Machine-learning estimates, not calculations

With surrogate r2SCAN+rVV10, we obtain for CuAu(101)/ruthenium diboride-structured osmium diboride (210) (remark: this method has passed no lab check, and failed one on pairs that react) a work of interfacial separation per unit area of 2.72 J/m^2.

Calculations on P63/mmc MoS2(0001) on R-3 ScCl3(0001) with surrogate r2SCAN+rVV10 yield an interface separation energy of 0.22 J/m^2.

Calculations on KLaTe2(11-20) [R-3m] on a LaAsTe(001) [Pnma] substrate with surrogate r2SCAN+rVV10 yield an interface separation energy of 0.65 J/m^2.

Calculations on Au(111) on Si3N4(10−10) (β-silicon nitride structure) with surrogate r2SCAN+rVV10 (remark: this method failed its lab check) yield a work of interfacial separation per unit area of 1.37 J/m^2.

Calculations on Ti3Ge(110) [I-4] on a ditungsten carbide (111) [Pbcn] substrate with surrogate r2SCAN+rVV10 yield an interface separation energy of 4.25 J/m^2.

With surrogate r2SCAN+rVV10, we obtain for bismuth iridate (111) [Fd-3m] on a niobium-tin(111) [Pm-3n] substrate an interface separation energy of 3.81 J/m^2.

Calculations on copper(110) [Fm-3m] on a phosphorus pentoxide (100) [Pnma] substrate with surrogate r2SCAN+rVV10 (remark: this method failed a lab check: work of separation) yield an interface separation energy of 0.4 J/m^2.

With surrogate r2SCAN+rVV10, we obtain for CoPt(001) [P4/mmm] on a Ta4N5(001) [I4/m] substrate an interface separation energy of 3.07 J/m^2.

With surrogate r2SCAN+rVV10, we obtain for Cu3Au(111)/S-terminated 211 MAX-structured Ti2SC(0001) (remark: this method has passed no lab check, and failed one on pairs that react) a work of interfacial separation per unit area of 1.51 J/m^2.

With surrogate r2SCAN+rVV10, we obtain for hafnium monosilicide (110) [Pnma] on an indium sulfide (001) [I41/amd] substrate (remark: this method failed a lab check: work of separation) an interface separation energy of 1.33 J/m^2.

With surrogate r2SCAN+rVV10, we obtain for scandium antimonide (100) [Fm-3m] on a zirconium triselenide (001) [P21/m] substrate (remark: this method failed a lab check: work of separation) an interface separation energy of 0.32 J/m^2.

Calculations on AgMg(110)/scheelite-structured hafnium germanate (001) with surrogate r2SCAN+rVV10 (remark: this method failed a lab check: a work of adhesion's change between two substrates) yield a work of interfacial separation per unit area of 1.52 J/m^2.

With surrogate r2SCAN+rVV10, we obtain for niobium pentoxide (100) [C2/c] on a calcium magnesium nitride (0001) [P-3m1] substrate an interface separation energy of 1.11 J/m^2.

With surrogate r2SCAN+rVV10, we obtain for Fm-3m ZrB12(111) on Fm-3m Na2S(111) (remark: this method failed a lab check: work of separation) an interface separation energy of 0.69 J/m^2.

Calculations on scandium monogermanide (001) [Cmcm] on a PtCoO2(0001) [R-3m] substrate with surrogate r2SCAN+rVV10 yield an interface separation energy of 5.22 J/m^2.

With surrogate r2SCAN+rVV10, we obtain for NbPd3(001) [I4/mmm] on a Cu3Au(100) [Pm-3m] substrate an interface separation energy of 4.67 J/m^2.

With surrogate r2SCAN+rVV10, we obtain for silicon ditelluride (01-11) [P-3m1] on a ruthenium dioxide (110) [P42/mnm] substrate an interface separation energy of 1.38 J/m^2.

With surrogate r2SCAN+rVV10, we obtain for Ir3Ge7(100) [Im-3m] on a praseodymium oxychloride (001) [P4/nmm] substrate (remark: this method failed a lab check: work of separation) an interface separation energy of 0.41 J/m^2.

Calculations on KNdTe2(0001) [R-3m] on a lead iodide (0001) [P63mc] [4H polytype] substrate with surrogate r2SCAN+rVV10 yield an interface separation energy of 0.24 J/m^2.

With surrogate r2SCAN+rVV10, we obtain for LaZn(110) [Pm-3m] on a Ba3SnO(100) [Pm-3m] substrate an interface separation energy of 1.4 J/m^2.

Calculations on zirconium(0001)/indium oxide (01−12) (corundum type) with surrogate r2SCAN+rVV10 (remark: this method failed a lab check: a work of adhesion's change between two substrates) yield a work of interfacial separation per unit area of 4.64 J/m^2.

Calculations on Pt2Ge3(100) [Pnma] on a ditungsten carbide (111) [Pbcn] substrate with surrogate r2SCAN+rVV10 yield an interface separation energy of 3.89 J/m^2.

Calculations on TiRe(100) [Pm-3m] on a zinc(10-10) [P63/mmc] substrate with surrogate r2SCAN+rVV10 yield an interface separation energy of 3.53 J/m^2.

With surrogate r2SCAN+rVV10, we obtain for PdCu3(110) [Pm-3m] on a bismuth selenide (0001) [R-3m] substrate (remark: this method failed a lab check: work of separation) an interface separation energy of 1.26 J/m^2.

Calculations on platinum manganese (001) [P4/mmm] on a hafnium oxide (001) [P42/nmc] substrate with surrogate r2SCAN+rVV10 (remark: this method failed a lab check: work of separation) yield an interface separation energy of 1.57 J/m^2.

Calculations on ScRh3(100) [Pm-3m] on a barium fluoride (111) [Fm-3m] substrate with surrogate r2SCAN+rVV10 (remark: this method failed a lab check: work of separation) yield an interface separation energy of 0.91 J/m^2.

Calculations on zirconium(0001) [P63/mmc] on an actinium dihydride (110) [Fm-3m] substrate with surrogate r2SCAN+rVV10 yield an interface separation energy of 1.82 J/m^2.

With surrogate r2SCAN+rVV10, we obtain for Fddd TiSi2(010) on Fm-3m Au(100) an interface separation energy of 2.81 J/m^2.

Calculations on Pm-3m NbO(100) on I41/amd Zr9S2(001) with surrogate r2SCAN+rVV10 yield an interface separation energy of 4.15 J/m^2.

Calculations on silver(111)/δ-MoN-structured molybdenum mononitride (0001) with surrogate r2SCAN+rVV10 (remark: this method has passed no lab check, and failed one on pairs that react) yield a work of interfacial separation per unit area of 1.75 J/m^2.

With surrogate r2SCAN+rVV10, we obtain for titanium disilicide (001) [Fddd] on a distrontium silicide (010) [Pnma] substrate (remark: this method failed a lab check: work of separation) an interface separation energy of 1.88 J/m^2.

With surrogate r2SCAN+rVV10, we obtain for I4/mcm Zr2Ni(101) on P-3m1 MgCl2(0001) (remark: this method failed a lab check: work of separation) an interface separation energy of 0.39 J/m^2.